Machine-learning estimates, not calculations

Compound & Symmetry & Case & Method & Result \\
\hline
4H-silicon carbide & - & nearest-neighbor Pt_C–Zn_C pair & ML-predicted HSE06 & E_bind (Pt_C× + Zn_C′′ -> (Pt_C–Zn_C)′′, positive = bound) 0.72 eV \\
monoclinic zirconium oxide & - & nearest-neighbor Te_O–Ti_Zr pair & ML-estimated HSE06 & E_bind (Te_O× + Ti_Zr× -> (Te_O–Ti_Zr)×, positive = bound) 0.98 eV \\
theta-aluminium oxide & - & nearest-neighbor Fe_Al–Niᵢ pair & ML-predicted HSE06 & E_bind (neutral pair from neutral constituents, positive = bound) 1.11 eV \\
α-quartz silicon dioxide & P3₂21, trigonal & nearest-neighbor Al_Si–Hᵢ pair & estimated HSE06 & E_bind (Fermi energy at the conduction band edge, positive = bound) -0.9 eV \\